Approximate values: calculated results with some random noise added.

For the ΔEc (second layer relative to the first layer) for the interface of Al₀.₄₃₇₅In₀.₅₆₂₅As with InP₀.₀₆₂₅As₀.₉₃₇₅ on a (001) InAs substrate, the approximate HSE06 + spin-orbit coupling value is about -0.54 eV.
Our approximate dielectric-dependent hybrid + spin-orbit coupling estimate of the ΔEc (second layer relative to the first layer) for the interface of LaInO₃ with PbHfO₃ on a (001) LaInO₃ substrate (remark: this method failed a lab check: barrier for electrons) is about -0.78 eV.
Next is the interface of AlAs with Ga₀.₆₂₅Al₀.₃₇₅As on a (001) AlAs substrate, where approximate HSE06 + spin-orbit coupling puts the ΔEc (second layer relative to the first layer) at about 0.14 eV.
Density functional theory with approximate HSE06 + spin-orbit coupling puts the ΔEc (second layer relative to the first layer) for Al0.0625Ga0.9375P0.625Sb0.375/Ge on GaAs(110) (remark: this method failed a lab check: barrier for electrons) at -0.29 eV.
The approximate HSE06 + spin-orbit coupling value of the ΔEc (second layer relative to the first layer) for AlAs/In0.375Al0.4375Ga0.1875P on GaAs(001) is about -0.04 eV.
